# Predictions of a model fitted to DFT for real and hypothetical materials

ThNiPd6S2N3 in R3m by ML-DFT-r2SCAN -> spin polarization of the current -1 %